Machine-learning estimates, not calculations

surrogate DFT-HSE06 run on cubic BAs (space group No. 216), Ag(B)–S(As) pair finished: binding energy (positive if they attract) (Ag_B(-1) + S_As(+1) → Ag_B–S_As(0)) = 1.58 eV
ML-estimated DFT-HSE06 run on ordered Hf0.5Zr0.5O2 (space group No. 7), Ca(Hf)–Ta(Zr) pair, ordered mixed crystal (remark: shallow levels aren't counted) finished: transition level above valence band (-3/-5) = 5.49 eV
ML-DFT-HSE06 run on molybdenite (MoS2) (space group No. 194), N(S)–Co(i) pair finished: binding energy (positive if they attract) (N_S(-1) + Co_i(+1) → N_S–Co_i(0)) = 0.84 eV
surrogate DFT-HSE06 run on monoclinic HfO2 (space group No. 14), Hf(O)–W(Hf) pair finished: binding energy (positive if they attract) (Hf_O(0) + W_Hf(0) → Hf_O–W_Hf(0)) = 2.19 eV
ML-DFT-HSE06 run on cubic diamond (C), Ga(C)–Zn(C) pair finished: binding energy (positive if they attract) (Ga_C(0) + Zn_C(0) → Ga_C–Zn_C(0)) = 4.05 eV
estimated DFT-HSE06 run on diamond cubic Si (space group No. 227), Co(i)–N(i) pair finished: binding energy (positive if they attract) (Co_i(+1) + N_i(-1) → Co_i–N_i(0)) = 1.56 eV
estimated DFT-HSE06 run on wurtzite ZnO (space group P63mc), Sn on Zn's site next to interstitial O (remark: shallow levels aren't counted) finished: transition level below conduction band (+2/+1) = 0.53 eV
ML-DFT-HSE06 run on quartz (SiO2) (space group No. 154), Al(Si)–V(Si) pair finished: binding energy (positive if they attract) (between neutral defects) = 1.82 eV